Surrogate-model predictions for materials that may not exist (not first-principles results)

Crystal; Space group; Functional; Electronic permittivity
monoclinic CuBaGe2O6; C2/c, monoclinic; ML-HSE06; 3.31
Ga2Sn2O5; P21/c; ML-r²SCAN; 4.97